* triclinic Ba6Ca10Sb9As2 [P-1, #2]: ML-r2SCAN ε_s 17
* orthorhombic perovskite-type SrSnO3(001) covered by Ir(001): ML-r²SCAN+rVV10 (remark: this method failed a lab check) interfacial cleavage energy 2.3 J/m2
* orthorhombic Cs2NaCoCl6 [Immm, #71]: ML-r²SCAN+U ΔE_f -1.7 eV atom⁻¹
* orthorhombic LiSrLaO3 (001) surface [Pnma, #62]: ML-r2SCAN specific surface energy 0.9 J/m2
* YB12/Si(111) metal-semiconductor junction: ML-r²SCAN with HSE06 band edges (remark: this method failed a lab check) Schottky barrier Φ_n 0.5 eV
* trigonal Ba4Ta2O9 [P321, #150]: ML-HSE06 ε_s 16
* a-Te-Ge-Se (29 at.% Ge and 29 at.% Se, balance Te): ML-r²SCAN with HSE06's shift (remark: a learned potential made the glass; this method failed a lab check) predicted Tauc band gap 0.8 eV
* ZrPt3 on 4H-SiC(000-1): ML-r²SCAN with HSE06 band edges (remark: this method failed a lab check) Schottky barrier Φ_n 1.1 eV
* Fe2CoSi [Immm]: ML-r²SCAN, from the Fermi surface mean free-carrier plasma frequency ω_pl 5.7 eV
* elpasolite Cs2NaInF6: ML-r²SCAN+rVV10 CBM effective mass 0.6 m0
* NiAs-type RhTe(10-10) deposited on rhombohedral InBO3(10-11): ML-r²SCAN+rVV10 (remark: this method failed a lab check) work of separation (WoS) 0.5 J/m2
* orthorhombic In4SnS4 [Cmcm, #63]: ML-r2SCAN optical dielectric constant 8